Estimates, from a fitted model

# ML-estimated Debye characteristic temperature [kelvin]; ML-estimated Young's modulus [GPa]; ML-estimated highest zone-centre phonon frequency [cm⁻¹]; ML-estimated volume per atom V₀ [Å³]
NdGaGe (I41/amd) | 343 119 247 22
MnNO2 | 324 49.6 1281 12.3
SrCaEuBiO6 | 367 146 652 14.4
Ho6Zn23 | 304 116 229 17.9
ErRuSn | 267 139 227 20
MnCu2Te | 202 62 187 16.8
Sc3Ni2B1.94Ga0.06N2.9 | 572 272 965 10.7
NaIr2Te3.8S0.2 | 162 56 243 25
ZrCuBi | 245 122 218 20
Te5Al4 | 194 36.6 404 31
VSe1.7S0.3 | 218 49.5 368 19.6
Rb5FeP2O8F2 | 291 52 1099 16.8
LaGa4P12 (Im-3) | 395 115 443 19.4
CuRh2Se3.61Te0.39 (Fd-3m) | 196 66 263 19.4
RbTa2MoSe8 | 147 31.8 325 27
Pb0.09Sn0.9Se0.1Te0.91 | 193 57 78.8 32
Ce2Sn (P63/mmc) | 188 62 137 32
Ba2Ta3Sn5Pd6 | 202 96 218 21
LaFe4In12 | 247 107 218 21
Cd3ZnTe4 | 173 43.1 172 32
Ca7Sb8Ru9 | 267 112 278 21
FeAl3 (Im-3) | 568 191 428 14.6
Sr3Os2H12 | 333 74 1997 11.6
TbCrGe3 | 277 141 280 17.9
NbAlIr2 | 328 305 304 14.9
PrNiPd | 220 94 218 18.0
TlNi2Se1.9Co0.1 | 176 51 267 19.7
N4ZnBa2 (I41/acd) | 267 66 1210 18.8
Pd3YSb0.8Al1.2 | 250 108 289 17.6
PrGeNi | 253 95 235 20
MoRe2B0.8P0.2 (Cmcm) | 387 390 545 12.7
Cu2SiO4 | 479 143 955 10.6